Neural-network predictions for possibly hypothetical materials (not simulated directly)

Task: estimate the ML-DFT-r2SCAN result for a-Te31.5Al2.5Y1.4O56.2N8.4 (remark: a learned potential made the glass).
Answer: formation energy per atom -1.49 eV per atom

Q: What does ML-r2SCAN+D3 give for amorphous Ge24Sb14S41Te21 (remark: a learned potential made the glass)?
A: The formation energy per atom is -0.15 eV per atom.

Task: estimate the ML-DFT-r2SCAN result for a-Al26.4Ga13.6O60 (remark: a learned potential made the glass).
Answer: formation energy per atom -2.81 eV per atom

Q: What does ML-DFT-r2SCAN give for amorphous Si49Al39Sr12 oxynitride with 27% N (remark: a learned potential made the glass)?
A: The formation energy per atom is -2.50 eV per atom.